## non-crystalline Si-Co-Ta (32 at.% Co and 24 at.% Ta, balance Si)
ML-DFT (r2SCAN) results
remark: a learned potential made the glass
gravimetric density: 9.50 g/cm³

## a-Fe-Ta-B (32 at.% Ta and 13 at.% B, balance Fe)
ML-DFT (r2SCAN) results
remark: a learned potential made the glass
gravimetric density: 11.65 g/cm³

## a-Fe-Ta-Nb (24 at.% Ta and 22 at.% Nb, balance Fe)
ML-DFT (r2SCAN) results
remark: a learned potential made the glass
gravimetric density: 10.71 g/cm³

## non-crystalline AlHfZrON (19.5 at.% Al, 15.8 at.% Hf, 6.2 at.% Zr, 29.3 at.% O and 29.3 at.% N)
ML-r2SCAN+rVV10 results
remark: a learned potential made the glass
gravimetric density: 6.53 g/cm³

## amorphous Si68Zr18Y6W8
ML-DFT (r2SCAN) results
remark: a learned potential made the glass
gravimetric density: 5.61 g/cm³

## non-crystalline indium hafnium oxide (Hf/(In+Hf) = 0.42)
ML-r2SCAN+rVV10 results
remark: a learned potential made the glass
gravimetric density: 8.00 g/cm³

## non-crystalline tantalum hafnium niobium silicon oxide (Hf/(Ta+Hf+Nb+Si) = 0.23, Nb/(Ta+Hf+Nb+Si) = 0.08, Si/(Ta+Hf+Nb+Si) = 0.08)
ML-r2SCAN+rVV10 results
remark: a learned potential made the glass
gravimetric density: 7.20 g/cm³

## amorphous P6Te75S19
ML-r2SCAN+rVV10 results
remark: a learned potential made the glass
gravimetric density: 5.09 g/cm³